{"compound": "Ir(001) on C(001) (diamond structure)", "method": "ML-r2SCAN+rVV10", "remark": "this method failed a lab check", "work of separation [J/m²]": 4.55}
{"compound": "Sc5Sn3 in contact with InP(110)", "method": "ML-DFT-r2SCAN", "interfacial energy [J/m²]": -1.03}
{"compound": "Mg3Al2S6", "space_group": "R3", "method": "ML-DFT-r2SCAN", "electronic contribution to the dielectric constant from r2SCAN": 3.95}
{"compound": "tetragonal Sc3ZrCo4", "space_group": "P4/mmm", "method": "ML-DFT-r2SCAN", "ωp [eV]": 4.22}
{"compound": "KAl4Sb3Te2", "space_group": "P-4m2", "method": "ML-r2SCAN+rVV10", "bulk modulus B [GPa]": 38.3}
{"compound": "cubic palladium (Pd)", "space_group": "Fm-3m", "system": "dilute-limit Cs incorporation", "method": "ML-DFT-r2SCAN", "solution energy relative to the elemental solute [eV]": 2.91}
{"compound": "cubic Xe(110)/Na2Pt(110) (Fm-3m)", "method": "ML-r2SCAN+rVV10 with HSE06 band edges", "ΔEv (Xe relative to Na2Pt) [eV]": -4.30}
{"compound": "orthorhombic PbGeFeO4(OH)", "space_group": "Pnma", "method": "ML-DFT-r2SCAN", "CBM effective mass [mₑ]": 13.5}
{"compound": "orthorhombic Ra2PO2N2H", "space_group": "Pnma", "method": "ML-DFT-r2SCAN", "remark": "without LO-TO splitting", "highest-frequency Γ mode without LO–TO splitting [cm^-1]": 2895}
{"compound": "YOF(0001) with a Pt(001) overlayer", "method": "ML-r2SCAN+rVV10", "remark": "this method failed a lab check", "work of separation [J/m²]": 0.54}
{"compound": "orthorhombic CuTaF8", "space_group": "C222_1", "system": "(110) surface", "method": "ML-r2SCAN+rVV10", "specific surface energy [J/m²]": 0.35}
{"compound": "PtSn2 on GaP(001)", "method": "ML-DFT-r2SCAN", "interfacial energy [J/m²]": 0.89}